A machine-learned model estimated all of the following values to approximate the stated functional; they are not calculations or measurements. Some random noise has been added.

For reference, the ML-estimated HSE06 binding energy of the complex (neutral pair from neutral constituents, positive = bound) for the fluorine-tellurium pair (F_Si–Te_Si) in diamond cubic Si is 2.31 eV.
Turning to Bi(0001) deposited over 6.8e14 atoms/cm² of oxygen on ruthenium diboride-type RuB2(110) (remark: this method has passed no lab check, and failed one on pairs that react), the ML-estimated r2SCAN+rVV10 relaxed separation work amounts to 0.7 J/m².
For hydrogen at an interstitial site neighboring substitutional antimony on the arsenic site (H$_{i}$–Sb$_{As}$) in zinc-blende AlAs (F$\bar{4}$3m), the ML-estimated HSE06 complex binding energy for neutral pair from neutral constituents (positive if bound) is 0.5 eV.
Evaluating the work of separation (relaxed separated slabs minus the joined interface, per unit area, with the impurity on its preferred side) for a film of Ru(0001) on Zr-terminated orthorhombic perovskite-type CaZrO3(010) with 0.20 ML of oxygen at the interface (remark: this method failed a lab check: a work of adhesion's change between two substrates) with ML-estimated r2SCAN+rVV10 gives 1.57 J/m².
We consider the interface between Ga(010) and ZrO2(110) (polar orthorhombic hafnia type) containing hydrogen at an areal density of 11.7 nm^-2 (remark: this method failed a lab check: a work of adhesion's change between two substrates), for which the ML-estimated r2SCAN+rVV10 relaxed work of separation is 0.50 J/m².
The value we adopt for the ML-estimated r2SCAN+rVV10 relaxed separation energy per unit area of Re(0001) on wolframite-type MgWO4(-111) with an amount of magnesium equivalent to 0.42 ML between them (remark: this method failed a lab check: a work of adhesion's change between two substrates) is about 1.36 J/m².
What does ML-estimated r2SCAN give for the segregation energy (minimum dopant energy over interface sites minus its energy within the semiconductor) of an extra nitrogen atom between lattice sites at the buried interface of ZrGe (FeB type)-covered Si(001) (remark: an idealized interface)? -2.31 eV.
In the ML-estimated r2SCAN description of an interface holding fluorine impurities at 2.1e14 cm⁻² between Au(111) and O-terminated delafossite-type PtCoO2(0001) (remark: not checked against measurements), the interfacial work of separation is about 0.3 J/m².
For the segregation energy (best interface site versus semiconductor bulk, negative values favour pile-up) of interstitial manganese at the plane of contact between Hf2Cu and SiGe(110) (remark: an idealized interface), ML-estimated r2SCAN yields -1.9 eV.
Next is one silver atom in an interstitial position at the interface of Si(001) with an overlayer of ZrGe2 (C49) (remark: an idealized interface), where ML-estimated r2SCAN puts the dopant segregation energy at -1.7 eV.
Going by ML-estimated r2SCAN+rVV10, the work of adhesion (energy per area to part the interface into relaxed surfaces, leaving the impurity where the energy is lower) for the TiN(001)-on-fluorite-type ThO2(111) interface carrying chlorine at a dose of 1.1e15 cm^-2 (remark: this method failed a lab check: a work of adhesion's change between two substrates) should be about 0.6 J/m².
Entry for a substitutional selenium atom at the plane of contact between Sc and Ge(111) (remark: an idealized interface): ML-estimated r2SCAN segregation energy per dopant atom = about -3.5 eV.
What does ML-estimated r2SCAN give for the segregation energy of the In0.8Nb0.2O1.7/Si(001) interface with tin at a site normally held by Si (remark: an idealized interface; a learned potential made the glass)? about -0.30 eV.
ML-estimated r2SCAN+rVV10 relaxed separation work for Cr(110) on B-type pentoxide-type Ta2O5(111) with chlorine at 0.81 monolayer coverage where the two meet (remark: this method failed a lab check: a work of adhesion's change between two substrates): 0.53 J/m².
The value we adopt for the ML-estimated HSE06 association energy for neutral defects (energy cost of separating the pair) of Au on Si's site next to interstitial Pd in diamond cubic Si (Fd-3m) is 1.1 eV.
Result for an aluminum–chlorine defect pair (Al$_{Ge}$–Cl$_{i}$) in diamond-cubic Ge (Fd$\bar{3}$m, #227), ML-estimated HSE06 level, binding energy E$_b$ (positive if bound) for neutral defects: about 1.1 eV.
Within the ML-estimated r2SCAN approximation, the segregation energy for an extra manganese atom between lattice sites at the Si(110) face beneath a layer of Sb (remark: an idealized interface) takes the value -0.15 eV.
